Surrogate-model predictions

Task: estimate the ML-predicted r²SCAN+rVV10 result for monoclinic TaSe3(10-1) on hexagonal GaN(0001)A (remark: this method failed a lab check: work of separation).
Answer: work of separation 0.84 J/m²

Q: What does ML-predicted r²SCAN+rVV10 give for hexagonal Zn(0001) on cubic GdSb(100)?
A: The work of separation is 1.22 J/m².